Q: What does ML-r2SCAN give for amorphous P45Zr26Al25Ga4 oxide (remark: a learned potential made the glass)?
A: The static relative permittivity εr is 7.9.

Task: estimate the ML model of the study of a defect (r2SCAN+rVV10, against HSE06's band edges) result for the Li_{i} defect in MgCdZn2Se4 [I-42m, tetragonal] (remark: further charges may be stable).
Answer: ΔEf of the defect at midgap under optimal growth conditions for its formation 0.11 eV